Estimates for ideal, clean interfaces

{"compound": "I41/amd YSi2(001) on I-42d MgGeP2(110)", "method": "surrogate r2SCAN+rVV10", "remark": "this method failed a lab check: work of separation", "work of separation [J/m²]": 1.17}
{"compound": "ZnS(110) [F4̄3m]/GeSb₂Te₄(0001) [R3̄m] stack", "method": "surrogate r2SCAN+rVV10", "work of separation [J/m²]": 0.27}
{"compound": "P-3m1 La2O3(0001) on I4/mmm Sr2TiO4(001)", "method": "surrogate r2SCAN+rVV10", "work of separation [J/m²]": 0.73}
{"compound": "HfTe₂(0001) [P3̄m1]/Mo₃Ge(110) [Pm3̄n] stack", "method": "surrogate r2SCAN+rVV10", "work of separation [J/m²]": 1.89}
{"compound": "ZrGe(001) [Pnma]/InN(101̄0) [P6₃mc] stack", "method": "surrogate r2SCAN+rVV10", "remark": "this method failed a lab check: work of separation", "work of separation [J/m²]": 1.9}
{"compound": "F-43m BN(100) on R-3c IrF3(01-12)", "method": "surrogate r2SCAN+rVV10", "work of separation [J/m²]": 3.86}
{"compound": "Sr₂Nb₂O₇(010) [Cmc2₁]/SrZrO₃(100) [Pm3̄m] stack", "method": "surrogate r2SCAN+rVV10", "work of separation [J/m²]": 1.15}
{"compound": "Hf₂Si(001) [I4/mcm]/MoSi₂(001) [I4/mmm] stack", "method": "surrogate r2SCAN+rVV10", "work of separation [J/m²]": 4.39}
{"compound": "Ag₂F(011̄1) [P3̄m1]/FeAl₃Si₂(001) [Pbcn] stack", "method": "surrogate r2SCAN+rVV10", "work of separation [J/m²]": 2.48}
{"compound": "TiIr₃(110) [Pm3̄m]/AuBr(001) [P4₂/ncm] stack", "method": "surrogate r2SCAN+rVV10", "remark": "this method failed a lab check: work of separation", "work of separation [J/m²]": 1.05}
{"compound": "Im-3m Cs(100) on I-43m Ca4Al6O13(100)", "method": "surrogate r2SCAN+rVV10", "remark": "this method failed a lab check: work of separation", "work of separation [J/m²]": 0.53}
{"compound": "Ni(100) [Fm3̄m]/NiCl₂(0001) [R3̄m] stack", "method": "surrogate r2SCAN+rVV10", "remark": "this method failed a lab check: work of separation", "work of separation [J/m²]": 0.37}
{"compound": "ThRh₃(111) [Pm3̄m]/NbN(101̄0) [P6̄m2] stack", "method": "surrogate r2SCAN+rVV10", "work of separation [J/m²]": 2.76}
{"compound": "Pd₃Te₂(010) [Cmcm]/ZnAl₂Se₄(100) [I4̄] stack", "method": "surrogate r2SCAN+rVV10", "remark": "this method failed a lab check: work of separation", "work of separation [J/m²]": 0.5}
{"compound": "P4/nmm SnO(001) on P-3m1 HfSe2(0001)", "method": "surrogate r2SCAN+rVV10", "work of separation [J/m²]": 0.26}
{"compound": "F-43m TiPtGe(100) on P4/nmm SnO(001)", "method": "surrogate r2SCAN+rVV10", "work of separation [J/m²]": 1.16}